None of the values below was calculated or measured; each is a machine-learned estimate of what the named method would yield. Some random noise has been added.

Question: For CuAl on silicon (110) with an interstitial Pd atom at the interface (remark: an idealized interface), what is the segregation energy (best interface site versus semiconductor bulk, negative values favour pile-up) in estimated r2SCAN? Answer: -2.11 eV.
The value we adopt for the estimated r2SCAN segregation energy (negative when the best interface site is more stable than a site inside the semiconductor) of the Sn_Ge substitutional defect located at the germanium (111)/VSn2 boundary (remark: an idealized interface) is -0.4 eV.
Note on C at an interstitial site at the plane of contact between iridium and SiGe (110) (remark: an idealized interface): segregation energy (minimum dopant energy over interface sites minus its energy within the semiconductor) with estimated r2SCAN is -3.3 eV.
In estimated r2SCAN, the interfacial segregation energy (energy at the preferred interface site, taking the semiconductor interior as zero) associated with one Zn atom in an interstitial position at the silicon (001) face beneath a layer of platinum monogermanide (remark: an idealized interface) is -2.13 eV.
For a single B atom replacing Si located at the SiGe (110)/antimony (arsenic type) boundary (remark: an idealized interface), the estimated r2SCAN segregation energy (energy change on moving the dopant from inside the semiconductor to its most stable interface site) is -0.5 eV.
Modelling one Mn atom in an interstitial position at the plane of contact between palladium diarsenide and silicon (001) (remark: an idealized interface) with estimated r2SCAN, one finds that the interface segregation energy is about -1.2 eV.
Note that the estimated r2SCAN energy of segregation (dopant at the optimal interface site minus dopant in the semiconductor) for W at an interstitial site at the interface that silicon (110) forms with Sc3In (relaxed from COD 2310365) (remark: an idealized interface) is -1.7 eV.
Note on substitutional B at the plane of contact between tungsten digermanide and silicon (111) (remark: an idealized interface): segregation energy (energy change on moving the dopant from inside the semiconductor to its most stable interface site) with estimated r2SCAN is -0.7 eV.
Result for an interstitial Ti atom at an interface site in the Y5Ge3/silicon (111) stack (remark: an idealized interface), estimated r2SCAN level, dopant segregation energy (best interface site relative to the semiconductor interior, negative if the interface is preferred): about -1.4 eV.
In the estimated r2SCAN description of the Te_Si substitutional defect at the interface of silicon (111) with an overlayer of Au3Zn (relaxed from COD 1510522) (remark: an idealized interface), the interface segregation energy is -1.9 eV.
Turning to an interface between Hf2Ni and silicon (001) containing Bi at a site normally held by Si (remark: an idealized interface), the estimated r2SCAN best-site segregation energy amounts to about -1.6 eV.
Note on an extra Cr atom between lattice sites at the interface that SiGe3 (001) forms with Tm0.7Al0.3O0.91N0.39 (remark: an idealized interface; a learned potential made the glass): interface segregation energy (referenced to the dopant inside the semiconductor, negative if the best interface site attracts it) with estimated r2SCAN is -4.52 eV.
The best-site segregation energy (interface minus semiconductor interior) for an interface between tungsten carbide and silicon (001) containing a single B atom replacing Si (remark: an idealized interface), according to estimated r2SCAN, is -1.2 eV.
With exchange and correlation described by estimated r2SCAN, the segregation energy (final minus initial energy as the dopant leaves the semiconductor interior for the best interface site) for one Zn atom in an interstitial position at the plane of contact between tantalum digermanide (CrSi2 type) and germanium (110) (remark: an idealized interface) is -1.90 eV.
Result for a single Se atom replacing Si at the barium/SiGe (110) interface (remark: an idealized interface), estimated r2SCAN level, segregation energy (final minus initial energy as the dopant leaves the semiconductor interior for the best interface site): -3.3 eV.
